Estimates from a network trained on simulations for known or invented materials (not simulated directly).

Calculations on CdIn₅S₈ (space group F4̄3m) with ML-r²SCAN yield a states at the Fermi level of 0.178 per eV per atom.
With ML-r²SCAN, we obtain for Ba₈ZnN₂ (space group C2/m) a states at the Fermi level of 0.590 per eV per atom.
Calculations on ErRh₄B (space group P6/mmm) with ML-r²SCAN yield a states at the Fermi level of 0.83 per eV per atom.
Calculations on Lu₂ScIn₂CoAu (space group Cmm2) with ML-r²SCAN yield a states at the Fermi level of 0.449 per eV per atom.